ML-r²SCAN gives an Al1 C2 Mo4(001) slab (space group Cmmm, orthorhombic) an adsorption energy of COOH by r2SCAN of -1.98 eV.
ML-HSE predicts that LiIn2SbTe2 (space group I-4m2) has an estimated band gap of 1.16 eV.
ML-r²SCAN gives a N3 Nd2 Zr3(11-2) slab (space group P2₁/c, monoclinic) a work function of 2.92 eV.
ML-HSE gives Ba2 S6 U1 (space group P4₂/nmc, tetragonal) an estimated band gap of 1.92 eV.
ML-r²SCAN+rVV10 gives cubic HfO₂(110) with a tetragonal BAsO₄(100) overlayer, lattice match 2 (remark: this method failed a lab check) a work of separation of 0.63 J/m².
ML-HSE06 with spin–orbit coupling predicts that the interface of Zn₀.₉₃₇₅Cd₀.₀₆₂₅S₀.₁₂₅Te₀.₈₇₅ with GaPSb (Sb content 50%) (substrate: GaAs(001)) (remark: this method failed a lab check) has an electron barrier from the first layer into the second of -0.18 eV.
ML-r²SCAN on a learned potential's paths gives Si diffusing interstitially in Se3 Si4 Te5 (space group I-4c2, tetragonal) (ion charge: 1, path: the easiest) a migration barrier of 0.76 eV.
ML-r²SCAN with HSE06's shift gives amorphous aluminum silicon hafnium tantalum oxide (Al₀.₅Si₀.₂₈Hf₀.₁₃Ta₀.₀₉O₁.₇₉₅) (remark: a learned potential made the glass; this method failed a lab check) an estimated Tauc gap of 5.46 eV.
an ML model of a dielectric-dependent hybrid with spin–orbit coupling gives KNb0.25Sb0.75O3/NaSbO3 on NdScO3(001) (remark: this method failed a lab check) an electron barrier from the first layer into the second of -0.30 eV.
ML-r²SCAN predicts that an Ag1 Al34 Au7 Zn16(01-18) slab (space group R3m, rhombohedral) has a work function of 4.33 eV.
ML-r²SCAN gives Sc5Ti5ZnCo4Cu (space group I4/mcm) a bulk modulus of 105 GPa.
ML-r²SCAN+rVV10 with HSE06 band edges predicts that a monoclinic CuAl(11-2)/P-AuBr(001) Schottky contact, lattice match 2 (remark: this method failed a lab check) has an electron barrier of 1.23 eV.
ML-RPBE gives the (110) surface of TiMo7 (space group Im-3m) an adsorption energy of H by RPBE of -0.70 eV.
ML-r²SCAN gives Cd4 Mg1 O5 (space group R-3m, rhombohedral) a hole mass of 1.42 m_e.
ML-r²SCAN+rVV10 gives tetragonal Zr₃GeO₈(001) with a cubic NaBr(100) overlayer (remark: this method failed a lab check) a work of separation of 0.51 J/m².
ML-r²SCAN gives a Cs1 Ga2 H8 Li1(010) slab (space group Ibam, orthorhombic) a surface energy of 0.09 J/m2.
an ML model of a dielectric-dependent hybrid with spin–orbit coupling predicts that the interface of β-(Al₀.₂₅Ga₀.₇₅)₂O₃ with β-Al₀.₂₅In₀.₂₅Ga₁.₅O₃ (substrate: β-AlGaO₃(−201)) (remark: this method failed a lab check) has an electron barrier from the first layer into the second of -0.31 eV.
ML-r²SCAN+rVV10 predicts that amorphous In39Si33Co28 oxide (remark: a learned potential made the glass) has a Young's modulus of 89 GPa.
ML-r²SCAN+rVV10 predicts that Pt1 Te5 (space group C2/m, monoclinic) has an estimated band gap of 0.00 eV.
ML-r²SCAN gives Ga9 P1 (space group Pm, monoclinic) an estimated band gap of 0.00 eV.
ML-r²SCAN+rVV10 gives tetragonal Ti₅Te₄(110) with a tetragonal TiAlN₂(001) [rock salt (100)] overlayer (remark: this method failed a lab check) a work of separation of 1.19 J/m².
ML-r²SCAN gives amorphous aluminum yttrium silicon oxide (Al₀.₅₂Y₀.₂₅Si₀.₂₃O₁.₆₁₅) (remark: a learned potential made the glass) a formation energy of -3.26 eV/atom.
ML-r²SCAN predicts that In and Co on each other's sites in Co2In3 (space group P-3m1) (charge: 0) has an energy to exchange two nearby atoms of 1.49 eV.
ML-r²SCAN gives a Cu3 Os1(210) slab (space group Pm-3n, cubic) an adsorption energy of H2O by r2SCAN of -0.70 eV.